Estimates for ideal, clean interfaces

compound & method & remark & reversible work per unit area to separate the interface into two free surfaces [J m-2] \\
\hline
MgTiO$_{3}$ (0001)–Hf (0001) interface & estimated r2SCAN+rVV10 & this method failed a lab check: a work of adhesion's change between two substrates & 2.24 \\